AgBiSe₂ (silver bismuth selenide) (#166) by ML-DFT-r2SCAN => conduction-band effective mass 0.186 m_0
BaAl₃PdN₅ (barium aluminum palladium nitride) (#7) by ML-DFT-r2SCAN => high-frequency dielectric constant ε∞ 7.35
I in Cu at 450 K by ML-DFT-r2SCAN => Gibbs free energy of grain boundary segregation -1.31 eV
Ta₂C deposited on InAs(001) by ML-DFT-r2SCAN => interface energy E_int 1.09 J m⁻²
intermetallic Rh₂MoGa (#123) by ML-DFT-r2SCAN => predicted bandgap energy 0.00 eV
MnPt₁₁Si₂₄ (manganese platinum silicide) (#10) by ML-DFT-PBEsol => compression modulus 166 GPa
NbB₂(0001)/Ti(0001) interface by ML-r2SCAN+rVV10 (remark: this method failed a lab check) => work of separation W_sep 6.91 J m⁻²
Bi₂In₂Se₅ (bismuth indium selenide) (#156), (112̄0) facet by ML-DFT-r2SCAN => surface energy σ 0.48 J m⁻²
a-Si₀.₆Al₀.₄O₁.₅₄N₀.₁₇ deposited on single-layer WSe₂ by ML-r2SCAN with hybrid band edges (remark: a learned potential made the glass; this method failed a lab check) => conduction band offset (CBO, Si₀.₆Al₀.₄O₁.₅₄N₀.₁₇ relative to WSe₂) 1.79 eV
KVTeO₅ (#14), oxygen-site vacancy (v_O), Δμ at the growth limit of lowest defect ΔHf by ML-r2SCAN with HSE06 band edges (remark: further charges may be stable) => midgap formation energy 0.96 eV
intermetallic CuAuIn₄(010) slab (#13) by ML-r2SCAN+rVV10 => surface energy σ 0.83 J m⁻²
C₇H₇ClN₂O₃ (#2) by ML-r2SCAN+rVV10 => predicted bandgap energy 2.51 eV
InI₂ (indium iodide) (#139) by ML-DFT-r2SCAN => shear modulus G 4.63 GPa
Au in the Ru matrix (T = 600 K) by ML-DFT-r2SCAN => Gibbs free energy of grain boundary segregation -0.70 eV
Ba₃Y₃Mg₉Ga₄Pd₃ (#193) by ML-DFT-r2SCAN => shear modulus G 24.3 GPa
Au(111)–Ca-terminated orthorhombic perovskite-type CaSnO₃(010) interface by ML-r2SCAN+rVV10 (remark: this method failed a lab check) => work of separation W_sep 0.81 J m⁻²